ML-HSE06 gives monoclinic Sc6GeSe3S2 (C2/m, no. 12) a predicted band gap of 0.00 eV. ML-HSE06 predicts that cubic Co4AlSe8 (F-43m, no. 216) has a predicted band gap of 0.00 eV. ML-HSE06 predicts that tetragonal Tl3Ni2F7 (I4/mmm, no. 139) has a predicted band gap of 4.52 eV. ML-HSE06 gives tetragonal Sr2CaHgMo4O16 (P-4, no. 81) a predicted band gap of 3.88 eV. ML-HSE06 gives trigonal CdIn4Cu6H2Pt8 (P-3m1, no. 164) a predicted band gap of 0.00 eV. ML-HSE06 predicts that orthorhombic Gd7Er7Mg2Te12I12 (Cmmm, no. 65) (remark: 4f levels left out) has a predicted band gap of 0.04 eV. ML-HSE06 gives trigonal ordered Li0.5Cs0.5I (P3m1, no. 156) a predicted band gap of 4.80 eV. ML-HSE06 gives trigonal RbFrIrF6 (P312, no. 149) a predicted band gap of 2.22 eV. ML-HSE06 gives trigonal Mg2OClF (P3m1, no. 156) a predicted band gap of 5.83 eV. ML-HSE06 predicts that triclinic PbYO2 (P-1, no. 2) has a predicted band gap of 0.00 eV. ML-HSE06 predicts that orthorhombic Mg2SbPd33Se8 (Cccm, no. 66) has a predicted band gap of 0.00 eV. ML-HSE06 gives monoclinic Zr3Nb6Te4Se8 (C2/m, no. 12) a predicted band gap of 0.00 eV. ML-HSE06 predicts that monoclinic Ba2CuAs (P21/m, no. 11) has a predicted band gap of 0.51 eV. ML-HSE06 predicts that monoclinic Li2ScHfN3 (P21/c, no. 14) has a predicted band gap of 2.26 eV. ML-G0W0 with spin-orbit coupling predicts that orthorhombic RaCaZr2O6 (Imm2, no. 44) has a predicted band gap of 5.56 eV. ML-HSE06 gives hexagonal Sr2CaH6 (P-62m, no. 189) a predicted band gap of 4.03 eV. ML-HSE06 predicts that triclinic CaAl4O6F2 (P-1, no. 2) has a predicted band gap of 6.71 eV. ML-HSE06 gives orthorhombic K2AsTe2 (Pnma, no. 62) a predicted band gap of 1.61 eV. ML-HSE06 predicts that rhombohedral Ta4Nb3 (R-3m, no. 166) has a predicted band gap of 0.00 eV. ML-HSE06 gives tetragonal Ag6TiNbTe8 (P-42m, no. 111) a predicted band gap of 0.00 eV. ML-HSE06 gives GdLu2NiHS6 (P-3m1) a predicted band gap of 2.11 eV. ML-HSE06 gives triclinic Al7Sb3O18 (P-1, no. 2) a predicted band gap of 4.52 eV. ML-HSE06 predicts that monoclinic Cs4AgAuSb2 (C2/m, no. 12) has a predicted band gap of 1.60 eV. ML-HSE06 gives PrAl8Mn7O16(O2)8 (Cm) (remark: 4f levels left out) a predicted band gap of 2.14 eV.